Estimated by a model fitted to DFT

4H-SiC in P63mc, Ag_C-In_C complex | estimated HSE06 | binding energy associated with Ag_C(-1) + In_C(0) → Ag_C–In_C(-1): 1.34 eV
HfZrO4 in Pc, nearest-neighbour pair of O at an interstitial site and the Mn_i defect, an ordered alloy | ML-estimated HSE06 | neutral binding energy: 2.99 eV
θ-Al2O3, +1 state of O-site P with an adjacent O vacancy | ML-estimated r2SCAN | activation energy for migration: 2.81 eV
wurtzite ZnO, substitutional F on the O sublattice paired with a Zn interstitial | ML-predicted HSE06 | binding energy (attraction positive) for F_O(+1) + Zn_i(+2) + 2 e⁻ → F_O–Zn_i(+1): -0.36 eV
low quartz (SiO2), Te on the O sublattice directly beside substitutional Mg on the Si site | ML-estimated HSE06 | binding energy (positive if they attract) (between neutral defects): 5.01 eV
hexagonal GaN, K at a Ga site next to Sc in place of one Ga atom | ML-predicted HSE06 | binding energy (attraction positive) for K_Ga(+1) + Sc_Ga(0) → K_Ga–Sc_Ga(+1): 0.14 eV
HfO2 in Pca21, one Ni atom in an interstitial position with a single I atom replacing O as its nearest neighbour | ML-HSE06 | binding energy (Fermi level at mid-gap): 0.22 eV
wurtzite AlN in P63mc, Ag at an Al site next to Nb on the Al site | estimated HSE06 (remark: shallow levels aren't counted) | +1/0 level relative to the VBM: 1.29 eV
bixbyite In2O3, nearest-neighbor pair of copper in place of one indium atom and beryllium on the indium site | ML-HSE06 | binding energy (positive if they attract) (Be_In(-1) + Cu_In(-2) → Be_In–Cu_In(-3)): -0.61 eV
germanium, nearest-neighbor pair of Zn replacing a Ge atom and In replacing a Ge atom | surrogate HSE06 (remark: shallow levels aren't counted) | thermodynamic -1/-2 level above the valence band: 0.33 eV
rutile SnO2, Cl_O-Be_i pair | ML-estimated HSE06 | charge-neutral pair binding energy: -0.41 eV
Si in Fd-3m, interstitial selenium diffusion, diamond-cubic, charge 0 | ML-r2SCAN | activation energy for migration: 1.42 eV
MgO in Fm-3m, Ca_Mg-Ti_Mg complex | ML-predicted HSE06 | binding energy in the neutral charge state: 0.11 eV
monoclinic ZrO2, tin in place of one zirconium atom paired with interstitial hydrogen | ML-estimated HSE06 | charge-conserving binding energy for Sn_Zr(0) + H_i(+1) → Sn_Zr–H_i(+1): 0.15 eV
InGaZnO4 in P2/m, nearest-neighbour configuration of Li substituting for In and Ag on the Zn sublattice, an ordered alloy | ML-estimated HSE06 | energy released by the reaction Ag_Zn(-1) + Li_In(-2) → Ag_Zn–Li_In(-3): -0.57 eV
HfSiO4 in I41/amd, La on Hf's site next to Sb on Hf's site | surrogate HSE06 (remark: shallow levels aren't counted) | -2/-3 level relative to the VBM: 6.81 eV